Task: estimate the ML-r2SCAN with HSE06 band edges result for NbNi3 on AlGaSb2(001) (remark: this method failed a lab check).
Answer: electron Schottky barrier 0.52 eV

Task: estimate the ML-r2SCAN with HSE06 band edges result for a CrB2/Ge(001) stack (remark: this method failed a lab check).
Answer: electron Schottky barrier 0.59 eV

Task: estimate the ML-r2SCAN with HSE06 band edges result for Yb3Si5 on AlGaN2(10-10) (remark: this method failed a lab check).
Answer: electron Schottky barrier 1.68 eV

Task: estimate the ML-r2SCAN with HSE06 band edges result for a LaGa2/β-Ga2O3(001) stack (remark: this method failed a lab check).
Answer: electron Schottky barrier -0.01 eV

Task: estimate the ML-r2SCAN with HSE06 band edges result for a PtAl2/Si(110) stack, with interfacial Er (remark: this method failed a lab check; 4f levels left out).
Answer: electron Schottky barrier 0.55 eV

Q: What does ML-r2SCAN with HSE06 band edges give for a ZrOs2/3C-SiC(001) stack (remark: this method failed a lab check)?
A: The electron Schottky barrier is 0.46 eV.

Q: What does ML-r2SCAN with HSE06 band edges give for an YSe/GaAs(001) stack (remark: this method failed a lab check)?
A: The electron Schottky barrier is 0.72 eV.

Task: estimate the ML-r2SCAN with HSE06 band edges result for a ZrCr2/Si(110) stack (remark: this method failed a lab check).
Answer: electron Schottky barrier 0.37 eV